Crystal & Symmetry & Method & Estimated band gap [eV] \\
\hline
orthorhombic barium indium germanide (Ba$_{4}$In$_{3}$Ge) & Pmm2 & ML-DFT-r2SCAN & 0.00 \\